All results below come from a machine-learned surrogate that estimates what the named method would give; none is a calculation or measurement. Some random noise has been added.

Surrogate HSE binding energy (positive if they attract) (between neutral defects) for the Li–H complex (Li_N–H_O) in sinoite (disilicon dinitride oxide): 0.42 eV.
Q: What is the surrogate HSE pair binding energy (neutral pair from neutral constituents, positive if bound) for Se_P-Pd_Ga in zinc blende GaP? A: about 0.8 eV.
With exchange and correlation described by surrogate r²SCAN, the segregation energy (energy change on moving the dopant from inside the semiconductor to its most stable interface site) for Pt on Si (111) with phosphorus at a site normally held by Si at the interface (remark: an idealized interface) is -1.1 eV.
The binding energy E_b (neutral defects, > 0 is attractive) for the nitrogen-chlorine pair (N_i–Cl_O) in tetragonal GeO2, according to surrogate HSE, is 1.3 eV.
Note on a single carbon interstitial at the interface that Si (110) forms with W (remark: an idealized interface): bulk-to-interface segregation energy with surrogate r²SCAN is about -2.5 eV.
For a defect pair of an Y-on-Si substitution and the Ge vacancy in zinc blende SiGe (alloy in an ordered configuration), surrogate HSE gives the binding energy (neutral defects, positive if bound) as 3.0 eV.
For gold at an interstitial site at the interface that Si (110) forms with V (remark: an idealized interface), the segregation energy (final minus initial energy as the dopant leaves the semiconductor interior for the best interface site) expected from surrogate r²SCAN is about -2.46 eV.
The surrogate HSE binding energy of the complex for neutral defects (> 0 is attractive) for Ge-site Ca complexed with Si-site Ba in zincblende SiGe (ordered alloy) is about 2.9 eV.
[surrogate HSE] The binding energy of the complex (energy released on pairing) for neutral pair from neutral constituents for the Ag_Si–As_Ge pair in zinc-blende SiGe (No. 216, an ordered alloy) is 1.5 eV.
The surrogate r²SCAN segregation energy per dopant atom for antimony occupying one Si site sitting between the Ni2Si film and the SiGe (001) surface (remark: an idealized interface) is -0.79 eV.
The surrogate r²SCAN prediction for the interface segregation energy of phosphorus on the Si sublattice at the SiGe (110) face beneath a layer of Mo3Si (remark: an idealized interface) is -1.2 eV.
What does surrogate HSE give for the E_b (positive if bound) for neutral defects of Al on Si's site next to interstitial Pd in diamond cubic Si (Fd-3m)? about 1.3 eV.
